These calculated values have been blurred a little, so none is exact

crystal	case	theory	remark	result
baddeleyite-type HfO2	complex of S at an O site and the O vacancy	approximate HSE06	a level of S_O–v_O may be missing	association energy for S_O(0) + v_O(+1) → S_O–v_O(+1) 0.71 eV
wurtzite GaN	first-neighbour pair formed by one Fe atom in place of a host Ga atom and In occupying one Ga site	approximate HSE06	-	energy released by the reaction Fe_Ga(-1) + In_Ga(0) → Fe_Ga–In_Ga(-1) 0.04 eV